{"formula": "La2Ni9Ga", "sg": "Cmmm", "case": "(100) surface", "xc": "an ML model of the study of adsorption in HSE06+D4 (starting from r²SCAN's structures)", "adsorption energy ΔE_O calculated with HSE06+D4 [eV]": -1.62}
{"formula": "Fddd TiSi2(111) on P-3m1 CaMg2As2(0001)", "xc": "ML-r²SCAN+rVV10", "remark": "this method failed a lab check", "work of interfacial separation [J m⁻²]": 0.90}
{"formula": "tetragonal As₄BeMgSn₂", "sg": "I4̄", "case": "Sb atom occupying a Sn lattice site", "xc": "an ML model of the study of a defect (r²SCAN+rVV10, against HSE06's band edges)", "remark": "further charges may be stable", "mid-gap defect formation energy in the most favourable chemical-potential limit [eV]": 0.77}
{"formula": "monoclinic C₈H₁₂N₂O₈Mn", "sg": "P2₁/c", "xc": "ML-r²SCAN+rVV10", "estimated energy band gap [eV]": 1.76}